Estimated by a model fitted to DFT

Y₂SiO₅ (001)/RuAl (110) interface; surrogate r2SCAN+rVV10 (remark: this method failed a lab check: a work of adhesion's change between two substrates); reversible work per unit area to separate the interface into two free surfaces: 1.1 J/m^2
4H-CdBr₂ (0001) [4H polytype]/hexagonal BN (0001); surrogate r2SCAN+rVV10; work per unit area to separate the interface into two free surfaces: 0.3 J/m^2
Sn-terminated CaSnO₃ (010)/Zr (0001) interface; surrogate r2SCAN+rVV10 (remark: this method failed a lab check: a work of adhesion's change between two substrates); reversible work per unit area to separate the interface into two free surfaces: 5.1 J/m^2
BaWO₄ (101)/AgMg (110) interface; surrogate r2SCAN+rVV10 (remark: this method failed a lab check: a work of adhesion's change between two substrates); reversible work per unit area to separate the interface into two free surfaces: 0.5 J/m^2
orthorhombic Cr₃C₂ (100)/hexagonal MnAs (10-10); surrogate r2SCAN+rVV10; work per unit area to separate the interface into two free surfaces: 2.8 J/m^2
α-Ga (100)/trigonal SrMg₂As₂ (0001); surrogate r2SCAN+rVV10 (remark: this method failed a lab check: work of separation); work per unit area to separate the interface into two free surfaces: 1 J/m^2
tetragonal Hf₂Si (211)/trigonal CaZn₂P₂ (0001); surrogate r2SCAN+rVV10 (remark: this method failed a lab check: work of separation); work per unit area to separate the interface into two free surfaces: 1.9 J/m^2
orthorhombic Ca₂SiO₄ (010)/orthorhombic NaAlF₄ (010); surrogate r2SCAN+rVV10; work per unit area to separate the interface into two free surfaces: 0.7 J/m^2